# Properties predicted by machine learning for real and hypothetical materials

When NiAl(110) on TiO2(100) (rutile structure) is calculated with ML-r2SCAN+rVV10 (remark: this method failed a lab check), the interfacial cleavage energy is 0.83 J/m2.
We ran ML-r2SCAN+rVV10 on Pt3Sn(111) on Ti2N(101) (anti-rutile structure) (remark: this method failed a lab check) and found that its interfacial cleavage energy is 3.62 J/m2.
When the Zn(0001)/anatase-structured TiO<sub>2</sub>(101) interface is calculated with ML-r2SCAN+rVV10 (remark: this method failed a lab check), the interfacial cleavage energy is 0.54 J/m2.
When the Ir(111)/Si-terminated CoSi(111) interface is calculated with ML-r2SCAN+rVV10 (remark: this method failed a lab check), the interfacial cleavage energy is 4.12 J/m2.
We ran ML-r2SCAN+rVV10 on the Cu(111)/LaPO<sub>4</sub>(001) interface (remark: this method failed a lab check) and found that its interfacial cleavage energy is 0.70 J/m2.
When the Ta(110)/PtSi(210) interface is calculated with ML-r2SCAN+rVV10 (remark: this method failed a lab check), the interfacial cleavage energy is 3.89 J/m2.
We ran ML-r2SCAN+rVV10 on the Sc(0001)/InTaO<sub>4</sub>(010) interface (remark: this method failed a lab check) and found that its interfacial cleavage energy is 3.71 J/m2.
We ran ML-r2SCAN+rVV10 on the Ru(0001)/NaF(001) interface (remark: this method failed a lab check) and found that its interfacial cleavage energy is 0.44 J/m2.
When the Al(111)/V<sub>2</sub>O<sub>5</sub>(001) interface is calculated with ML-r2SCAN+rVV10 (remark: this method failed a lab check), the interfacial cleavage energy is 2.01 J/m2.
When the Pb(001)/CoSi(110) interface is calculated with ML-r2SCAN+rVV10 (remark: this method failed a lab check), the interfacial cleavage energy is 1.26 J/m2.
We ran ML-r2SCAN+rVV10 on the Au(111)/BaF<sub>2</sub>(110) interface (remark: this method failed a lab check) and found that its interfacial cleavage energy is 0.38 J/m2.
We ran ML-r2SCAN+rVV10 on the AgMg(110)/K-terminated KMgF<sub>3</sub>(001) interface (remark: this method failed a lab check) and found that its interfacial cleavage energy is 0.32 J/m2.